Machine-learning estimates, not calculations

wurtzite AlN [P63mc], As on Al's site next to a vacancy of N
functional: estimated HSE06 hybrid DFT
pairing energy for As_Al•• + Va_N• -> (As_Al-Va_N)••• (isolated defects minus complex): -0.37 eV

hafnon (hafnium(IV) silicate), niobium-on-hafnium substitution paired with nitrogen in an interstitial position
functional: estimated HSE06 hybrid DFT
remark: shallow levels aren't counted
(+1/0) donor level above the valence band: 2.33 eV

rutile GeO2 [P42/mnm], Si on Ge's site next to interstitial C
functional: estimated HSE06 hybrid DFT
remark: shallow levels aren't counted
(+2/+1) double donor level above the valence band: 2.17 eV

monoclinic zirconium oxide [P2₁/c], sulfur-on-oxygen substitution paired with a titanium-on-zirconium substitution
functional: estimated HSE06 hybrid DFT
remark: shallow levels aren't counted
(+2/0) transition level below the conduction band: 3.19 eV

diamond-cubic germanium [Fd-3m], gold at a substitutional site paired with silicon at a substitutional site
functional: surrogate HSE06 hybrid DFT
pairing energy for Au_Ge′′ + Si_Ge× -> (Au_Ge-Si_Ge)′′ (isolated defects minus complex): -0.06 eV

cubic Y2O3 [Ia-3], Ca on Y's site next to W on Y's site
functional: ML-estimated HSE06 hybrid DFT
pairing energy for Ca_Y′ + W_Y′′ -> (Ca_Y-W_Y)′′′ (isolated defects minus complex): -0.39 eV

molybdenite (molybdenum(IV) sulfide) [P6₃/mmc], silicon-on-molybdenum substitution paired with beryllium in an interstitial position
functional: surrogate HSE06 hybrid DFT
pairing energy for Fermi energy at mid-gap (isolated defects minus complex): 2.63 eV

hexagonal lanthanum(III) oxide, cobalt interstitial migration, doubly positive
functional: ML-predicted r2SCAN meta-GGA
migration barrier: 0.93 eV